{"formula": "amorphous As26Ge16Se41S17", "xc": "ML-r2SCAN+rVV10", "remark": "a learned potential made the glass", "density [g/cm³]": 3.96}
{"formula": "monoclinic CoZr2Si2", "sg": "C2/m", "xc": "ML-DFT-r2SCAN", "estimated band gap [eV]": 0.00}
{"formula": "monoclinic Ca(NO3)2·6H2O", "sg": "P21/c", "xc": "ML-DFT-HSE06", "estimated band gap [eV]": 5.62}
{"formula": "Hf impurity in Ni at T = 400 K", "xc": "ML-DFT-r2SCAN", "free energy of segregation to grain boundaries [eV]": -0.91}